Within ML-r2SCAN+rVV10 with HSE06 band edges, a Sb substitutional on Sn in tetragonal Cu$_2$MgSnTe$_4$ (#121) (remark: further charges may be stable) is found to have a transition level above valence band (+1/0) of 0.4 eV.
Within ML-DD-RSH-CAM, an Er substitutional on Cd in cubic ordered Hg$_{0.25}$Cd$_{0.75}$S (#215) (remark: further charges may be stable; 4f levels left out) is found to have a transition level above valence band (+1/0) of 2.1 eV.
Within ML-r2SCAN with HSE06 band edges, a La substitutional on Ba in tetragonal CsRbBa$_2$Hf$_2$Ta$_2$O$_{12}$ (#115) (remark: further charges may be stable) is found to have a transition level above valence band (+1/0) of 4.2 eV.
Si on P's site in Be2Ge2AsP3 (C2) was studied in ML-HSE06 (remark: further charges may be stable), where its transition level above valence band (+1/0) equals 0.0 eV.